Ag1 S4 Y5 (C2/m) was studied in ML-PBEsol, where its ρ(300 K) equals 49 μΩ·cm.
Within ML-r2SCAN, a neutral iridium vacancy defect in Al1 Ir2 W1 (P4/mmm) (Ir-rich conditions) is found to have a formation enthalpy of 2.88 eV.
Within ML-r²SCAN with HSE06 band edges, Cl on S's site in Cu2B2SeS3 (C2) (in the growth that favours it most) (remark: further charges may be stable) is found to have an energy of defect formation with the Fermi level at the gap centre of 2.07 eV.
Within ML-r2SCAN, Al2 F2 K2 O3 (C2/m) is found to have an electronic dielectric constant of 2.20.
Within ML-r2SCAN, a dilute Cu dopant in Cr (Im-3m) is found to have an enthalpy of solution from the pure element of 0.90 eV.
The (221) surface of Fe4 N8 Ti1 Zr3 (P-1) was studied in an ML model of the study of adsorption in HSE06 (starting from r²SCAN's structures), where its adsorption energy E_ads of CO calculated with the HSE06 hybrid functional equals -1.09 eV.
Re1 Ta1 Ti4 (P-1) was studied in ML-r2SCAN, where its estimated energy band gap equals 0.00 eV.
Within ML-r²SCAN+rVV10, the BaSiO3(001)/cubic ZrO2(110) interface (remark: this method failed a lab check) is found to have a work of separation W_sep of 1.32 J/m^2.
The (001) surface of Ba2 Be1 Mg1 O7 Te1 (P1) was studied in ML-PBEsol, where its γ_surf equals 0.89 J/m^2.
Within ML-r²SCAN+rVV10, glassy Bi24.2Ta12.5O55.1N8.2 (remark: a learned potential made the glass) is found to have a density ρ of 8.50 g/cm^3.
Ca1 F6 Zn2 (P-1) was studied in ML-r2SCAN, where its heat of formation equals -3.10 eV per atom.
Rh3IrSn3 (C2/m) was studied in ML-r2SCAN, where its plasma energy equals 3.55 eV.
Within ML-r²SCAN+rVV10, the Ru_Ti–Ti_Ru double antisite in Mg1 Ru1 Sn1 Ti1 (F-43m) (charge: 0) is found to have a close anti-site pair energy of 1.51 eV.
Within ML-HSE06 + spin-orbit coupling, CdS0.8125Te0.1875/Al0.6875Ga0.3125P0.125Sb0.875, pseudomorphic on GaSb(001) (remark: this method failed a lab check) is found to have a conduction band offset (second layer relative to the first layer) of 1.03 eV.
A neutral boron vacancy defect in B2 Co5 Sc2 Zn1 (P4/mbm) (B-rich conditions) was studied in ML-r2SCAN, where its formation enthalpy equals 2.22 eV.
Within ML-HSE06, Ba1 Cr16 O48 Re8 Sr7 (Ibam) is found to have an electronic dielectric constant of 6.00.